Estimated by a model fitted to DFT

compound, symmetry, system, functional, result
α-quartz SiO2, P3221, copper at an interstitial site neighboring copper at an interstitial site, ML-HSE06, binding energy of the complex (positive means attraction) for (Cu(i)–Cu(i))[0] formed from Cu(i)[1-] + Cu(i)[1+] 2.58 eV
GaAs, -, substitutional hafnium on the gallium site neighboring substitutional tellurium on the arsenic site, surrogate HSE06, binding energy of the complex (positive means attraction) for neutral pair from neutral constituents -0.08 eV
HfO2, Pca21, substitutional fluorine on the oxygen site neighboring substitutional niobium on the hafnium site, ML-predicted HSE06, binding energy of the complex (positive means attraction) for neutral pair from neutral constituents 1.42 eV
baddeleyite (ZrO2), -, substitutional iodine on the oxygen site neighboring lithium at an interstitial site, ML-estimated HSE06, binding energy of the complex (positive means attraction) for (I(O)–Li(i))[4+] formed from I(O)[3+] + Li(i)[1+] -0.11 eV